Machine-learning estimates for real and hypothetical materials (not first-principles results).

[ML-r2SCAN with HSE06 band edges] Ca₅SeS₄ (space group C2/m, monoclinic), Li-for-Ca substitution, in the growth that favours it most (remark: further charges may be stable): formation energy with Fermi level in mid gap = 0.1 eV